Machine-learning estimates, not calculations

We ran ML-r²SCAN+rVV10 on R-3m Ba3As2O8(0001) on Fm-3m KI(110) and found that its work of separation per unit area is 0.4 J/m^2. We ran ML-r²SCAN+rVV10 on Cu(111) bonded to scheelite-structured CaWO4(001) (remark: this method failed a lab check: a work of adhesion's change between two substrates) and found that its interface separation energy is 0.5 J/m^2. When TiSi(001) [Pnma] covered by TbMg(100) [Pm-3m] is calculated with ML-r²SCAN+rVV10, the work of separation per unit area is 2.6 J/m^2. We ran ML-r²SCAN+rVV10 on Im-3m Na(110) on Fdd2 Sr3P4(100) (remark: this method failed a lab check: work of separation) and found that its work of separation per unit area is 0.8 J/m^2. When TiRu(111) [Pm-3m] covered by ZrMo2(110) [Fd-3m] is calculated with ML-r²SCAN+rVV10, the work of separation per unit area is 5.2 J/m^2. When Tl(0001) bonded to β-NaFeO2-structured LiGaO2(010) is calculated with ML-r²SCAN+rVV10 (remark: this method failed a lab check: a work of adhesion's change between two substrates), the interface separation energy is 0.6 J/m^2. We ran ML-r²SCAN+rVV10 on LiCl(100) [Fm-3m] covered by CaZrO3(010) [Pnma] and found that its work of separation per unit area is 0.7 J/m^2. We ran ML-r²SCAN+rVV10 on I4/mmm Ba2PbO4(110) on P42/mnm SnO2(101) and found that its work of separation per unit area is 1.7 J/m^2.